Surrogate-model predictions for real and hypothetical materials.

ML-r2SCAN meta-GGA predicts that Co2IrTe2 (cobalt iridium telluride) [#72] has a plasma frequency of 1.98 eV.